Machine-learning estimates for materials that may not exist (not calculations).

Within ML-r2SCAN with hybrid band edges, a-Hf0.8Ba0.2O1.8 on top of GaN (remark: a learned potential made the glass; this method failed a lab check) is found to have a conduction-band offset ΔEc (barrier for electrons) of 1.99 eV.

Within an ML model of a learned potential, amorphous Si0.82Y0.18O1.32N0.39 is found to have a density of 2.99 g/cm3.

Within ML-r2SCAN+rVV10, orthorhombic Pt3Ge2(100) grown on B20 PdGa(100) (remark: this method failed a lab check) is found to have a W_sep of 2.67 J m-2.

Within ML-DFT-r2SCAN, Mg2OH5 (space group I4mm) is found to have a hole eff. mass of 1.79 mₑ.

a-Ti0.7Ga0.3O1.85 on top of 1L MoS2 was studied in ML-r2SCAN with hybrid band edges (remark: a learned potential made the glass; this method failed a lab check), where its conduction-band offset ΔEc (barrier for electrons) equals 0.73 eV.

Within ML-r2SCAN on a learned potential's paths, K vacancy hopping in monoclinic KBS4O14 (space group Cc, monoclinic) (ion charge: 2, path: the easiest) is found to have an E_mig of 1.01 eV.

Within ML-DFT-r2SCAN, PbAl2S4 (space group I422) (at 300 K) is found to have a phonon thermal conductivity of the isotopically pure crystal of 1.32 W/(m K).

Within ML-DFT-r2SCAN, a dilute Se dopant in face-centered cubic Mo is found to have a solution energy relative to the elemental solute of 1.45 eV.

Within ML-r2SCAN with HSE06's shift, amorphous SiO2-P2O5-Li2O (molar ratio 64.9:25:10.1) (remark: a learned potential made the glass; this method failed a lab check) is found to have an estimated Tauc gap energy ET of 7.59 eV.

hexagonal Zr5CY3 (space group P63/mcm, hexagonal) was studied in ML-PBEsol + spin-orbit coupling, where its ρ(300 K) equals 168 μΩ cm.

Within ML-RPBE, the (101) surface of Ta3PdSb7 (space group Pnma) is found to have a DFT-RPBE OOH adsorption energy of 2.84 eV.

amorphous Ba77Hf19Mg4 was studied in ML-DFT-r2SCAN (remark: a learned potential made the glass; the modulus is about 15% above a fully relaxed glass's), where its Young's modulus E equals 17.1 GPa.

Within ML-r2SCAN+rVV10 with HSE06 band edges, Pm-3m KMgF3(100) on F-43m GaAs(100) is found to have a valence band lineup (film measured from the substrate) of -5.14 eV.

NaTaO3/Sr0.5Pb0.5TiO3 on SrSn0.5Ti0.5O3(001) was studied in an ML model of a dielectric-dependent hybrid + spin-orbit coupling (remark: this method failed a lab check), where its valence band lineup (first layer measured from the second layer) equals -1.18 eV.

tetragonal Cs4MnGeBr12 (space group P4/mmm, tetragonal) was studied in ML-r2SCAN+U+rVV10, where its hole eff. mass equals 1.71 mₑ.

A neutral O vacancy defect in rhombohedral Sr7Nb8O24 (space group R3, rhombohedral) (O-rich) was studied in ML-DFT-r2SCAN, where its ΔEf equals 6.43 eV.